Estimates, from a fitted model

For each compound: ML-estimated band gap [electronvolts]; ML-estimated coefficient of linear thermal expansion [10⁻⁶/K]; ML-estimated Young's modulus [GPa]
Mg0.5Cd2.5P2, 0.97 15.4 70
K3BaCr7O16, 0.85 13.1 104
Ge0.63La0.37Sb1.38Se8Sr3.62, 1.70 15.9 49.8
MnBa2O4, 1.39 13.2 117
In2GeTe4, 0.74 13.6 34.3
CsPrPt3O8, 1.59 8.6 136
CaSb6INO11, 2.76 15.9 56
RbAlTe2, 2.61 29.1 22.8
Na0.08Li1.92EuGeS4, 2.54 15.1 59
Sb0.2Te1.85Bi1.8S1.15, 0.28 15.8 48.3
Ba0.6Ca0.4Mn2As2, 0.72 15.9 72
In3AgSe5, 1.17 8.3 39.0
Rb2SiB2O6, 6.75 19.1 80
Yb(SiSe2)2, 1.60 12.8 49.7
Zn0.92Hg0.08Se, 2.10 7.6 72
BiI0.13Br0.87, 0.29 27.4 19.4
CaLaTa4NO11, 3.11 6.6 231
Te4Tl2Zn3, 1.39 16.8 39.1
RbIO2, 2.71 34.7 28.6
CsI0.01Cl0.99 (space group #225), 8.20 45.6 19.3
Y0.97Ce0.03PO4, 8.38 5.6 162
Y2FeCrS6, 0.74 12.4 96
Y2S0.9Se0.1O2, 4.36 9.8 167
CaGdPSe5, 1.98 14.5 47.2
C0.01N0.99, 7.98 34.8 3.37
LaZr6Al8C3N13, 1.99 5.9 311
Ba0.91Sr1.09ZnWO6, 3.59 11.4 153
Sm2Tl2Bi4I2O11, 2.16 14.4 72
HCdBr2.2Cl0.8, 4.43 26.1 21.3
Mg2Ru3O8, 0.48 7.3 161
Cs1.8K0.2TeCl6, 2.80 41.3 17.4
La1.95In0.05O3, 5.43 11.9 121